- K$_3$CrO$_4$F in P-43m: ML-r2SCAN meta-GGA density of states effective mass for electrons 12.5 m_0
- La$_2$Mo$_3$O$_{12}$ (lanthanum(III) molybdate) in Pba2: ML-r2SCAN meta-GGA separation between the lowest conduction band and the next one of the same spin 0.02 eV